Rough figures, taken from calculations and perturbed at random.

Checked the approximate HSE06 hybrid DFT energy barrier for three-dimensional migration for diffusion of O-site F via O vacancies in tetragonal SrTiO3 (q = +3) (remark: The guest and the vacancy have formal charges of one sign, so they may repel, and be kept together only by the definition) and got 0.35 eV.
This section concerns a defect pair of N substituting for O and Mg substituting for Zn in InGaZnO4 (P2/m, an ordered alloy) (remark: Mg_Zn–N_O(+5) has rearranged away from the named sites; Mg_Zn–N_O(+5) may not be converged; Mg_Zn–N_O(+4) has rearranged away from the named sites; Mg_Zn–N_O(+4) may not be converged), whose (4+/5+) transition level above the valence band in approximate r2SCAN meta-GGA is -1.0 eV.
As for a defect pair of an In vacancy defect and N substituting for P in zinc-blende InP (remark: N_P–v_In(0) can rearrange into a lower defect; the host may rearrange around N_P–v_In(0); N_P–v_In can rearrange into a lower defect), the metastable (−/0) acceptor level above the valence band with approximate HSE06 hybrid DFT comes out at 0.73 eV.
For P63/mmc GaS(0001) on Fm-3m ScN(100), the valence-band offset (film minus the substrate) at the approximate r2SCAN+rVV10 with HSE06 band edges level of theory is -1.53 eV.
According to approximate r2SCAN+rVV10 with HSE06 band edges, the conduction-band offset (film minus the substrate) for the CdO(100)/WSe2(0001) heterojunction equals about -1.0 eV.
Result for the HfSSe/WS2 vdW heterojunction (remark: this method failed a lab check: barrier for holes), approximate r2SCAN+rVV10 with HSE06 band edges level, valence-band offset (bottom layer minus the top layer): 0.3 eV.
Within the approximate HSE06 + SOC approximation, the valence-band offset (first layer minus the second layer) for the GaP/GaAs0.25P0.6875Sb0.0625 interface on In0.125Ga0.875P(001) takes the value -0.31 eV.
